Sm3Zn2Ge (space group Cmmm) by ML-r²SCAN -> plasma frequency 3.04 eV
Li4Sr3Zn2Sb2S4 (space group P-3m1), neutral S vacancy, S-rich by ML-r²SCAN+rVV10 -> formation energy 5.27 eV
1L ZrS3/ZrSiS interface by ML-r²SCAN+rVV10 with HSE06 band edges (remark: this method failed a lab check) -> electron barrier 0.24 eV
K3La(BO3)2 (space group Pnnm) by ML-HSE06 -> estimated band gap 4.90 eV
CaSO4 (space group P21/c) by ML-GW (G0W0@r²SCAN) -> estimated band gap 9.92 eV
P63mc PbI2(0001) [4H polytype] on a P63/mmc AgCoO2(0001) substrate by ML-r²SCAN+rVV10 with HSE06 band edges -> valence offset (film less substrate) -1.28 eV
Bi3Mn/amorphous HfO2 interface by ML-r²SCAN (remark: a learned potential made the glass) -> unrelaxed work of separation 0.21 J/m²
Ca2InPN4 (space group P21) by ML-r²SCAN -> hole mass 1.78 m_e
La4N3S (space group Cmmm) by ML-HSE06 -> estimated band gap 0.00 eV
PdCu3 on Ge(111) by ML-r²SCAN with HSE06 band edges (remark: this method failed a lab check) -> electron barrier 0.64 eV
K4Au7Cr2(01-12) surface (space group R-3m) by ML-r²SCAN -> work function 2.74 eV
P63mc PbI2(0001) [4H polytype] on an I41/amd HfSiO4(110) substrate by ML-r²SCAN+rVV10 with HSE06 band edges -> valence offset (film less substrate) 3.03 eV
GaAs0.1875Sb0.8125/In0.0625Ga0.9375As0.25Sb0.75 on InP(110) by ML-HSE06 with spin–orbit coupling (remark: this method failed a lab check) -> hole barrier from the first layer into the second 0.02 eV
K2LaBiTe4 (space group P2/m) by ML-r²SCAN+rVV10 -> bulk modulus 29.7 GPa
amorphous SiO2/HfO2 interface modified by an oxide layer of 75 at.% Mo and 25 at.% Mg on a cation basis by ML-r²SCAN (remark: a learned potential made the glass; this method failed a lab check; the HfO2 is largely crystalline) -> threshold shift -0.246 V
Ni2B on Ge(110) by ML-r²SCAN -> interface energy 0.95 J/m²